Estimated by a model fitted to DFT

Within surrogate r²SCAN+rVV10, BN(110) (zinc blende type) covered by In(101) (remark: this method failed its lab check) is found to have an ideal work of separation (W_sep) of 0.64 J m-2.
a hexagonal TaS2(0001)/tetragonal Sr3Ti2O7(001) junction was studied in surrogate r²SCAN+rVV10 (remark: this method failed a lab check: work of separation), where its separation work equals 0.61 J m-2.
Within surrogate r²SCAN+rVV10, a trigonal Er2O2Se(01-11)/monoclinic Bi2Ti4O11(100) junction is found to have a separation work of 0.52 J m-2.
a cubic PbS(111)/cubic Rb2PbCl6(111) junction was studied in surrogate r²SCAN+rVV10, where its separation work equals 0.49 J m-2.
Within surrogate r²SCAN+rVV10, a cubic AlAs(100)/cubic CsPbBr3(100) junction is found to have a separation work of 1.01 J m-2.
Within surrogate r²SCAN+rVV10, a hexagonal MnSb(10-11)/triclinic Fe3Al2Si3(001) junction (remark: this method failed a lab check: work of separation) is found to have a separation work of 2.54 J m-2.
a cubic VTc(110)/tetragonal Sn(110) junction was studied in surrogate r²SCAN+rVV10, where its separation work equals 3.13 J m-2.
Within surrogate r²SCAN+rVV10, a tetragonal MgH2(101)/rhombohedral Ba2PCl(0001) junction is found to have a separation work of 0.45 J m-2.
a tetragonal V5Si3(101)/orthorhombic V2C(010) junction was studied in surrogate r²SCAN+rVV10, where its separation work equals 5.42 J m-2.
Within surrogate r²SCAN+rVV10, a hexagonal NbB2(10-11)/orthorhombic Sr2Ge(010) junction (remark: this method failed a lab check: work of separation) is found to have a separation work of 1.88 J m-2.
Within surrogate r²SCAN+rVV10, Fm-3m Fe3Si(110) on P-6m2 WN(10-10) is found to have a separation work of 2.9 J m-2.
an orthorhombic V2C(111)/trigonal HfTe2(0001) junction was studied in surrogate r²SCAN+rVV10, where its separation work equals 1.61 J m-2.
Within surrogate r²SCAN+rVV10, a rhombohedral LaCuO2(11-20)/tetragonal Pr2O2Te(101) junction is found to have a separation work of 0.99 J m-2.
a tetragonal MoO2(100)/hexagonal Pm(0001) junction was studied in surrogate r²SCAN+rVV10, where its separation work equals 3.16 J m-2.
a cubic Nb3Sn(111)/cubic Nb3Te(111) junction was studied in surrogate r²SCAN+rVV10, where its separation work equals 4.48 J m-2.
Within surrogate r²SCAN+rVV10, Fm-3m Ir(100) on Fm-3m CoO(100) (remark: this method failed a lab check: work of separation) is found to have a separation work of 1.67 J m-2.
P42/mnm IrO2(101) on P-3m1 Ta2C(0001) was studied in surrogate r²SCAN+rVV10, where its separation work equals 5.88 J m-2.
Pm-3m PbTiO3(110) on I4/mcm KInTe2(211) was studied in surrogate r²SCAN+rVV10, where its separation work equals 0.62 J m-2.
Within surrogate r²SCAN+rVV10, a tetragonal VNi3(001)/cubic ZnS(100) junction (remark: this method failed a lab check: work of separation) is found to have a separation work of 2.63 J m-2.
Within surrogate r²SCAN+rVV10, an orthorhombic ZnSb(100)/cubic KMgF3(100) junction is found to have a separation work of 0.21 J m-2.
Imma BaAg2(011) on Im-3m Na(111) was studied in surrogate r²SCAN+rVV10, where its separation work equals 0.62 J m-2.
a cubic Cu(111)/hexagonal Ti(10-11) junction was studied in surrogate r²SCAN+rVV10, where its separation work equals 3.97 J m-2.
a hexagonal WSe2(0001)/hexagonal CuScO2(10-10) junction was studied in surrogate r²SCAN+rVV10, where its separation work equals 0.34 J m-2.
Within surrogate r²SCAN+rVV10, a tetragonal TaTe4(100)/cubic KZnF3(110) junction (remark: this method failed a lab check: work of separation) is found to have a separation work of 0.27 J m-2.
Within surrogate r²SCAN+rVV10, an orthorhombic Cu2SnTe3(010)/cubic ScAl3(100) junction is found to have a separation work of 1.26 J m-2.
P-3m1 PtS2(0001) on P-3m1 SrMg2Sb2(0001) was studied in surrogate r²SCAN+rVV10, where its separation work equals 0.54 J m-2.
an orthorhombic Cu3Al(021)/W(110) (Im-3m) junction was studied in surrogate r²SCAN+rVV10, where its separation work equals 3.94 J m-2.
an orthorhombic ZrSi(010)/tetragonal SrZnF4(001) junction was studied in surrogate r²SCAN+rVV10 (remark: this method failed a lab check: work of separation), where its separation work equals 1.11 J m-2.
a cubic ThO2(110)/monoclinic SrAl4O7(110) junction was studied in surrogate r²SCAN+rVV10, where its separation work equals 2.17 J m-2.
an orthorhombic TaB(001)/tetragonal Ta2Si(112) junction was studied in surrogate r²SCAN+rVV10, where its separation work equals 4.99 J m-2.
an orthorhombic RuGa2(001)/InSe(0001) (P-6m2) junction was studied in surrogate r²SCAN+rVV10, where its separation work equals 0.67 J m-2.
Within surrogate r²SCAN+rVV10, a cubic NbC(100)/hexagonal Tm(10-10) junction is found to have a separation work of 2.76 J m-2.